Rough figures, taken from calculations and perturbed at random

According to approximate HSE06, La_Hf-Sr_Hf in monoclinic HfO2 [P2_1/c] (remark: the host may rearrange around La_Hf–Sr_Hf(0); the host may rearrange around Sr_Hf(0)) has a pair binding energy for neutral pair from neutral constituents (positive if bound) of 0.64 eV.